Neural-network predictions for materials that may not exist:

formula; space group; method; states at the Fermi level [per eV per atom]
ZrPdSnAl; Cmcm; ML-r2SCAN; 0.401
BaNi₂Ru₃; Cmcm; ML-r2SCAN; 0.83
Cr₅Co₈Ga₃; Pm-3m; ML-r2SCAN; 0.628
Hf₉Mn₈Sn₂Au₃; P4/mmm; ML-r2SCAN; 0.571
CaTi6Sb8; R-3; ML-r2SCAN; 0.464
Hf3RhZn2; P4/mmm; ML-r2SCAN; 0.501
MgPd₅Pt₂; Pbam; ML-r2SCAN; 1.21
Hf₃TiAgN₃; R-3; ML-r2SCAN; 0.330
SrIrAl; P4/nmm; ML-r2SCAN; 0.285
Zn4GaCo7; P-3m1; ML-r2SCAN; 0.521
Y₄LaAlO; Cmcm; ML-r2SCAN; 0.684
Th₉Si₄Sn₅Te₃Se; P1; ML-r2SCAN; 0.311